Machine-learning estimates, not calculations

B substituting for Si and a single As atom replacing N on neighbouring sites in β-Si3N4 was studied in ML-HSE06, where its binding energy of the pair in charge state 0 equals 2.01 eV.
Pt in interstitial configuration in the 0 charge state in GeO2 (rutile) was studied in estimated HSE06, where its rate-limiting migration barrier equals 0.82 eV.
Within surrogate HSE06, the N_P-V_P pair in ZB InP is found to have a binding energy (attraction positive) for N_P(0) + v_P(-1) → N_P–v_P(-1) of 0.16 eV.
Substitutional Zr on the Ge sublattice beside Bi in place of one Ge atom in diamond-cubic Ge (space group Fd-3m) was studied in surrogate HSE06, where its reaction energy gain for Bi_Ge(+1) + Zr_Ge(0) → Bi_Ge–Zr_Ge(+1) equals 0.12 eV.
The F_i defect directly beside one Re atom in place of a host Si atom in alpha-quartz SiO2 (space group P3221) was studied in surrogate HSE06, where its pair binding energy at total charge -2 equals -0.24 eV.
Within surrogate HSE06, the Pt_Si-Si_i complex in silicon (remark: shallow levels aren't counted) is found to have a transition level above valence band (0/-1) of 0.93 eV.
A complex of nickel on the zirconium site and a Ni_i interstitial in monoclinic ZrO2 was studied in estimated HSE06, where its pair binding energy at total charge +3 equals 0.81 eV.
F occupying one Si site adjacent to Sb at a site normally held by Si in zinc-blende SiGe (an ordered alloy) was studied in ML-HSE06 (remark: shallow levels aren't counted), where its energy of the +1/0 transition above the valence band top equals 0.45 eV.
The Zr interstitial [+2] in bulk 2H-WS2 was studied in surrogate r2SCAN, where its kinetic barrier to long-range diffusion equals 1.38 eV.
Substitutional Ca on the Al site and Nb on the Al sublattice side by side in α-Al2O3 (space group R-3c) was studied in estimated HSE06, where its binding energy with pair and constituents neutral equals 4.72 eV.
Beryllium in place of one gallium atom paired with an Y_Ga substitution in wurtzite GaN was studied in ML-estimated HSE06, where its binding energy when E_F lies at mid-gap equals 0.2 eV.
Interstitial Ta diffusion in TiO2 (space group P42/mnm) (rutile, charge +3) was studied in ML-estimated r2SCAN, where its migration energy equals 1.75 eV.
The nearest-neighbour configuration of substitutional Na on the Zn site and the Fe_Zn substitutional defect in wurtzite ZnO was studied in ML-estimated HSE06, where its binding energy for Fe_Zn(0) + Na_Zn(-1) → Fe_Zn–Na_Zn(-1) equals 0.08 eV.
Within estimated HSE06, La on Hf's site next to a vacancy of Hf in Hf0.5Zr0.5O2 in hafnia's polar orthorhombic form, with Hf and Zr in alternate (001) planes (remark: shallow levels aren't counted) is found to have an energy of the +1/0 transition below the conduction band bottom of 4.79 eV.
Na at an interstitial site as a nearest neighbour of substitutional Na on the In site in bixbyite In2O3 was studied in ML-estimated HSE06 (remark: shallow levels aren't counted), where its +1/0 thermodynamic level (from VBM) equals 0.51 eV.
Within surrogate r2SCAN, vacancy-mediated N_F (V_F partner) [-1] in CaF2 (space group Fm-3m) (fluorite-type) is found to have a kinetic barrier to long-range diffusion of 1.47 eV.
Within surrogate HSE06, a single Ti atom replacing C and Ge occupying one Si site on neighbouring sites in 4H-SiC (space group P63mc) is found to have a binding energy (positive if they attract) (Ge_Si(0) + Ti_C(+1) → Ge_Si–Ti_C(+1)) of 0.2 eV.
Within ML-predicted HSE06, Na replacing a Hf atom paired with Sc at a Hf site in HfO2 (space group Pca21) (remark: shallow levels aren't counted) is found to have a thermodynamic charge transition level (-2/-4) from the valence band of 1.91 eV.
Li at an interstitial site directly beside Cu on the Mo sublattice in bulk 2H-MoS2 was studied in ML-estimated HSE06 (remark: shallow levels aren't counted), where its transition level above valence band (-1/-2) equals 0.76 eV.
The Cl_N-In_Al pair in w-AlN was studied in ML-HSE06 (remark: shallow levels aren't counted), where its +1/0 level relative to the VBM equals 4.52 eV.
Within surrogate HSE06, one Na atom in place of a host Sn atom and a single S atom replacing O side by side in rutile SnO2 (remark: shallow levels aren't counted) is found to have a +1/-1 level, VBM-referenced of 1.99 eV.
Within ML-estimated r2SCAN, the Ti_Si-V_Si pair in fluorite-type NiSi2 is found to have a migration energy of 1.87 eV.
Within surrogate HSE06, C on the Ga sublattice next to substitutional N on the As site in zinc-blende GaAs (space group F-43m) is found to have a reaction energy gain for C_Ga(+1) + N_As(0) → C_Ga–N_As(+1) of -0.09 eV.
Within ML-estimated HSE06, the nearest-neighbour configuration of a single Sn atom replacing Mg and N on the O sublattice in rock-salt MgO (remark: shallow levels aren't counted) is found to have a transition level for +1/-1 relative to the VBM of 5.32 eV.
Within ML-HSE06, Y occupying one Ga site and an interstitial O atom side by side in beta-Ga2O3 (space group C2/m) (remark: shallow levels aren't counted) is found to have a 0/-2 level relative to the VBM of 2.98 eV.
The interstitial Cl atom carrying total charge +1 in Y2O3 (bixbyite) was studied in ML-predicted r2SCAN, where its energy barrier for diffusion (excluding formation) equals 1.66 eV.
Within surrogate HSE06, a complex of B at a Si site and a Na atom at an interstitial site in orthorhombic Si2N2O is found to have a binding energy (positive if they attract) (B_Si(-1) + Na_i(+1) → B_Si–Na_i(0)) of 1.19 eV.
A single F interstitial next to the Ga_As substitutional defect in CuAu-I ordered InGaAs2 (space group P-4m2) (an ordered alloy) was studied in surrogate HSE06, where its binding energy with the Fermi level at the valence band's top equals 0.82 eV.
Within estimated HSE06, a gallium atom occupying a cadmium site next to a nickel interstitial in zinc-blende CdTe (space group F-43m) is found to have a binding energy (positive if they attract) (Ga_Cd(+1) + Ni_i(0) → Ga_Cd–Ni_i(+1)) of 0.13 eV.
Within surrogate HSE06, a nearest-neighbor pair of Sr on the La site and Ag replacing an Al atom in rhombohedral LaAlO3 is found to have a binding energy (positive if they attract) (between neutral defects) of 0.54 eV.
Within estimated r2SCAN, Nb substituting Ti and migrating via a Ti vacancy in rock-salt TiC is found to have an energy barrier for diffusion (excluding formation) of 5.46 eV.
The In_La-Fe_i pair in hexagonal La2O3 was studied in ML-predicted HSE06, where its complex binding energy for total charge +3 equals 0.59 eV.